Rough figures, taken from calculations and perturbed at random.

For a GeSe(001)/CdZnTe₂(100) [zincblende (110)] stack, the approximate r²SCAN+rVV10 with HSE06 band edges Ev(GeSe) - Ev(CdZnTe₂) is about 0.65 eV.
For reference, the approximate r²SCAN+rVV10 with HSE06 band edges Ev(BaMg₂P₂) - Ev(Tm₂O₂S) for a BaMg₂P₂(0001)/Tm₂O₂S(0001) stack (remark: 4f levels left out) is 1.60 eV.
Entry for a cubic GeTe(110)/Ba₃SiO₅(112) stack: approximate r²SCAN+rVV10 with HSE06 band edges Ev(GeTe) - Ev(Ba₃SiO₅) = about 0.9 eV.
For a TiCoSb(110)/LaScO₃(001) stack, we find the approximate r²SCAN+rVV10 with HSE06 band edges Ev(TiCoSb) - Ev(LaScO₃) to be 3.18 eV.
Property: Ev(GaP) - Ev(HfO₂); system: F-43m GaP(110) on Pbca HfO2(010); approximate r²SCAN+rVV10 with HSE06 band edges value: about 3.1 eV.
For a system consisting of a GaSb(110)/Ga₂AsP(112) [zincblende (110)] stack, the approximate r²SCAN+rVV10 with HSE06 band edges Ev(GaSb) - Ev(Ga₂AsP) is about 0.52 eV.
Approximate r²SCAN+rVV10 with HSE06 band edges predicts the Ev(CsO) - Ev(Ga₂O₃) for Immm CsO(010) on R-3c Ga2O3(0001) to be about 2.7 eV.
In this work, the Ev(Mg₃Sb₂) - Ev(HfO₂) for P-3m1 Mg3Sb2(0001) on Fm-3m HfO2(111) at the approximate r²SCAN+rVV10 with HSE06 band edges level is about 4.6 eV.
The approximate r²SCAN+rVV10 with HSE06 band edges prediction for the Ev(SiC) - Ev(PbS) of a 6H SiC(10-10)/PbS(100) stack is -1.52 eV.
Density functional theory with approximate r²SCAN+rVV10 with HSE06 band edges puts the Ev(InGaAs₂) - Ev(Cu₂CdSiTe₄) for P-4m2 InGaAs2(100) [zincblende (110)] on I-42m Cu2CdSiTe4(001) at about -0.03 eV.
For P-421m BaS3(100) on P63mc InN(0001)A, the approximate r²SCAN+rVV10 with HSE06 band edges Ev(BaS₃) - Ev(InN) is -0.32 eV.
For a system consisting of Im-3 IrP3(100) on I4/mmm K2MgH4(001), the approximate r²SCAN+rVV10 with HSE06 band edges Ev(IrP₃) - Ev(K₂MgH₄) is about 1.85 eV.
With the approximate r²SCAN+rVV10 with HSE06 band edges functional, the Ev(Zr₃GeO₈) - Ev(BN) for I-42m Zr3GeO8(001) on F-43m BN(100) works out to about -2.32 eV.
For a Ba₂ZrO₄(001)/BaZrO₃(100) stack, the Ev(Ba₂ZrO₄) - Ev(BaZrO₃) expected from approximate r²SCAN+rVV10 with HSE06 band edges is about -0.4 eV.
Density functional theory with approximate r²SCAN+rVV10 with HSE06 band edges puts the Ev(CoF₂) - Ev(SnSe) for P42/mnm CoF2(100) on Pnma SnSe(100) at about -3.30 eV.
Applied to P-3m1 La2O3(0001) on Fdd2 Au2O3(010), approximate r²SCAN+rVV10 with HSE06 band edges gives the Ev(La₂O₃) - Ev(Au₂O₃) as -0.25 eV.
